Values estimated by a neural network.

Task: estimate the ML-HSE06+SOC result for the interface of ZnS0.625Te0.375 with GaAs0.9375P0.0625 on a (001) InP substrate (remark: this method failed a lab check).
Answer: conduction band lineup (second layer measured from the first layer) -0.46 eV

Task: estimate the ML-HSE06+SOC result for GaAs0.5Sb0.5/In0.5Al0.4375Ga0.0625As on GaAs(001) (remark: this method failed a lab check).
Answer: conduction band lineup (second layer measured from the first layer) -0.17 eV

Q: What does ML-HSE06+SOC give for the interface of In0.125Al0.1875Ga0.6875As0.1875Sb0.8125 with In0.6875Al0.25Ga0.0625P on a (001) In0.625Al0.375As substrate (remark: this method failed a lab check)?
A: The conduction band lineup (second layer measured from the first layer) is -0.17 eV.

Task: estimate the ML-HSE06+SOC result for Al0.375Ga0.625As0.5Sb0.5/AlAs0.4375Sb0.5625 on InAs(001) (remark: this method failed a lab check).
Answer: conduction band lineup (second layer measured from the first layer) 0.24 eV

Q: What does ML-HSE06+SOC give for the interface of gallium phosphide with In0.5Al0.5As on a (001) GaP substrate (remark: this method failed a lab check)?
A: The conduction band lineup (second layer measured from the first layer) is -0.41 eV.

Q: What does ML-HSE06+SOC give for the interface of In0.3125Ga0.6875As0.375P0.625 with Al0.9375Ga0.0625As0.5Sb0.5 on a (001) InP substrate (remark: this method failed a lab check)?
A: The conduction band lineup (second layer measured from the first layer) is 0.56 eV.

Q: What does ML-HSE06+SOC give for the interface of GaAs0.5625Sb0.4375 with GaP0.3125Sb0.6875 on a (001) AlAs0.5625P0.4375 substrate (remark: this method failed a lab check)?
A: The conduction band lineup (second layer measured from the first layer) is -0.05 eV.

Task: estimate the ML-HSE06+SOC result for the interface of Al0.875Ga0.125As with In0.3125Al0.6875P on a (001) InP substrate (remark: this method failed a lab check).
Answer: conduction band lineup (second layer measured from the first layer) -0.16 eV

Task: estimate the ML-HSE06+SOC result for the interface of AlAs0.875Sb0.125 with Al0.9375Ga0.0625As0.75Sb0.25 on a (001) GaAs substrate (remark: this method failed a lab check).
Answer: conduction band lineup (second layer measured from the first layer) 0.02 eV

Task: estimate the ML-HSE06+SOC result for the interface of Hg0.0625Mg0.9375Se0.625Te0.375 with Al0.875Ga0.125As0.1875Sb0.8125 on a (001) GaSb substrate (remark: this method failed a lab check).
Answer: conduction band lineup (second layer measured from the first layer) 0.27 eV

Q: What does ML-HSE06+SOC give for the interface of Si0.8125Ge0.1875 with germanium on a (001) Si0.59375Ge0.40625 substrate (remark: this method failed a lab check)?
A: The conduction band lineup (second layer measured from the first layer) is 0.49 eV.

Task: estimate the ML-HSE06+SOC result for the interface of cadmium telluride with MgSe0.0625Te0.9375 on a (001) CdTe substrate (remark: this method failed a lab check).
Answer: conduction band lineup (second layer measured from the first layer) 0.94 eV

Task: estimate the ML-HSE06+SOC result for the interface of Cd0.125Zn0.875O with In0.0625Ga0.9375N on a (0001) GaN substrate (remark: this method failed a lab check).
Answer: conduction band lineup (second layer measured from the first layer) 0.50 eV

Q: What does ML-HSE06+SOC give for the interface of gallium arsenide with GaAs0.125Sb0.875 on a (001) InP substrate (remark: this method failed a lab check)?
A: The conduction band lineup (second layer measured from the first layer) is 0.55 eV.

Task: estimate the ML-HSE06+SOC result for the interface of In0.125Ga0.875As0.1875Sb0.8125 with cadmium sulfide on a (001) CdS0.75Se0.25 substrate (remark: this method failed a lab check).
Answer: conduction band lineup (second layer measured from the first layer) -0.48 eV

Task: estimate the ML-HSE06+SOC result for the interface of In0.3125Ga0.6875As0.375P0.625 with indium phosphide on a (001) InAs substrate (remark: this method failed a lab check).
Answer: conduction band lineup (second layer measured from the first layer) 0.11 eV

Q: What does ML-HSE06+SOC give for the interface of In0.6875Al0.3125As with cadmium sulfide on a (001) GaSb substrate (remark: this method failed a lab check)?
A: The conduction band lineup (second layer measured from the first layer) is -0.03 eV.

Task: estimate the ML-HSE06+SOC result for the interface of indium phosphide with In0.0625Al0.5625Ga0.375Sb on a (001) In0.75Al0.25As substrate (remark: this method failed a lab check).
Answer: conduction band lineup (second layer measured from the first layer) 0.76 eV

Q: What does ML-HSE06+SOC give for the interface of In0.5Al0.375Ga0.125As with In0.625Al0.375As on a (001) AlAs substrate (remark: this method failed a lab check)?
A: The conduction band lineup (second layer measured from the first layer) is -0.03 eV.

Task: estimate the ML-HSE06+SOC result for the interface of InAs0.8125P0.1875 with In0.125Al0.875As on a (001) GaSb substrate (remark: this method failed a lab check).
Answer: conduction band lineup (second layer measured from the first layer) 0.80 eV

Task: estimate the ML-HSE06+SOC result for the interface of In0.25Ga0.75As0.6875Sb0.3125 with In0.4375Ga0.5625As on a (001) GaP substrate (remark: this method failed a lab check).
Answer: conduction band lineup (second layer measured from the first layer) -0.09 eV

Task: estimate the ML-HSE06+SOC result for the interface of InAs0.375P0.0625Sb0.5625 with GaAs0.125Sb0.875 on a (001) GaSb substrate (remark: this method failed a lab check).
Answer: conduction band lineup (second layer measured from the first layer) 0.38 eV

Q: What does ML-HSE06+SOC give for the interface of aluminum antimonide with In0.0625Al0.6875Ga0.25N on a (10−10) In0.0625Al0.9375N substrate (remark: this method failed a lab check)?
A: The conduction band lineup (second layer measured from the first layer) is 0.65 eV.

Task: estimate the ML-HSE06+SOC result for ZnTe/In0.125Ga0.875Sb on InAs(001) (remark: this method failed a lab check).
Answer: conduction band lineup (second layer measured from the first layer) -0.70 eV